{"formula": "AgLiPt4Sc3Se3", "sg": "P-3m1", "xc": "ML-HSE06", "estimated band gap [eV]": 0.00}
{"formula": "Al2C4N9Na2Y", "sg": "P-4n2", "xc": "ML-HSE06", "estimated band gap [eV]": 4.72}
{"formula": "Mn2S16Se3Sr17", "sg": "Imm2", "xc": "ML-HSE06+D3", "estimated band gap [eV]": 3.06}
{"formula": "Mg2TeBr2", "sg": "C2", "xc": "ML-HSE06", "estimated band gap [eV]": 3.71}
{"formula": "ClF2Gd2O3Y", "sg": "P-3m1", "xc": "ML-HSE06", "estimated band gap [eV]": 5.65}
{"formula": "Ni5P3Y", "sg": "Cmcm", "xc": "ML-HSE06", "estimated band gap [eV]": 0.00}
{"formula": "Mo8O27Sr3", "sg": "P4/mbm", "xc": "ML-HSE06", "estimated band gap [eV]": 3.67}
{"formula": "O21PuTa3Y8", "sg": "C2", "xc": "ML-GW (G0W0@r2SCAN)", "estimated band gap [eV]": 2.86}
{"formula": "O8Sr2Ti2Zr", "sg": "F-43m", "xc": "ML-HSE06", "estimated band gap [eV]": 4.44}
{"formula": "F6MnRu", "sg": "C2", "xc": "ML-GW (G0W0@r2SCAN)", "estimated band gap [eV]": 2.25}
{"formula": "Na2FeAlO6", "sg": "Cm", "xc": "ML-HSE06", "estimated band gap [eV]": 1.91}
{"formula": "HfMgNaS4", "sg": "Imma", "xc": "ML-HSE06", "estimated band gap [eV]": 0.15}
{"formula": "Cl8Cs6Mg", "sg": "Fm-3m", "xc": "ML-HSE06", "estimated band gap [eV]": 5.85}
{"formula": "Zn3Si3Ag6Te14S5", "sg": "P1", "xc": "ML-DD-RSH-CAM with spin-orbit coupling", "estimated band gap [eV]": 1.20}
{"formula": "F18HgMn3Pd2", "sg": "P1", "xc": "ML-GW (G0W0@r2SCAN)", "estimated band gap [eV]": 2.28}
{"formula": "Ag8Ga7PdO16", "sg": "P1", "xc": "ML-HSE06", "estimated band gap [eV]": 1.41}
{"formula": "FHfO5Ra2Sc", "sg": "P4mm", "xc": "ML-HSE06", "estimated band gap [eV]": 5.11}
{"formula": "AgLa2Nb4O14Rb", "sg": "P4/mmm", "xc": "ML-HSE06", "estimated band gap [eV]": 2.55}
{"formula": "CdF4Pd", "sg": "I4/mcm", "xc": "ML-HSE06", "estimated band gap [eV]": 3.36}
{"formula": "CuCrF5", "sg": "C2/m", "xc": "ML-HSE06", "estimated band gap [eV]": 4.06}
{"formula": "InBTeSe", "sg": "R3m", "xc": "ML-HSE06", "estimated band gap [eV]": 1.23}
{"formula": "Hg2InRbS4", "sg": "P21212", "xc": "ML-HSE06", "estimated band gap [eV]": 2.42}
{"formula": "Sr3Ni7Sb3As3Pt", "sg": "R3m", "xc": "ML-HSE06", "estimated band gap [eV]": 0.00}
{"formula": "Yb2MgSc4Zn2Ni3O18", "sg": "P-1", "xc": "ML-HSE06", "estimated band gap [eV]": 2.13}
{"formula": "C2MnN2Si4", "sg": "Pnma", "xc": "ML-HSE06", "estimated band gap [eV]": 2.16}
{"formula": "Rb3LiCd2InF11", "sg": "P-1", "xc": "ML-HSE06", "estimated band gap [eV]": 6.11}
{"formula": "Cd5(AsO4)3Br", "sg": "P63/m", "xc": "ML-HSE06", "estimated band gap [eV]": 3.03}
{"formula": "Mg7MoCa8Sb16", "sg": "P-4", "xc": "ML-HSE06", "estimated band gap [eV]": 0.10}
{"formula": "Ge2Se2Sr3", "sg": "P2/c", "xc": "ML-HSE06", "estimated band gap [eV]": 0.90}
{"formula": "AsNaS2", "sg": "Cc", "xc": "ML-DD-r2SCANH with spin-orbit coupling", "estimated band gap [eV]": 2.64}
{"formula": "BiGdTe3", "sg": "R3m", "xc": "ML-GW (G0W0@r2SCAN)", "estimated band gap [eV]": 1.48}
{"formula": "NaRa4As3O12", "sg": "Im-3m", "xc": "ML-HSE06", "estimated band gap [eV]": 3.36}